Pm-3m KTaO3(110) on Fm-3m Mg2Ge(111)
functional: ML-r²SCAN+rVV10 with HSE06 band edges
VBO (KTaO3 − Mg2Ge): -3.9 eV